# Values estimated by a neural network for real and hypothetical materials (not calculations)

Ag (110)–single-layer Sb2Te3 interface by ML-r2SCAN+rVV10 -> unrelaxed separation energy per unit area 0.87 J m⁻²
Ni (111)–single-layer MoSi2N4 interface by ML-r2SCAN+rVV10 -> unrelaxed separation energy per unit area 0.52 J m⁻²
Ti3C2Cl2–single-layer MoTe2 interface by ML-r2SCAN+rVV10 -> unrelaxed separation energy per unit area 0.26 J m⁻²
Cr (110)–single-layer GeSe interface by ML-r2SCAN+rVV10 -> unrelaxed separation energy per unit area 4.43 J m⁻²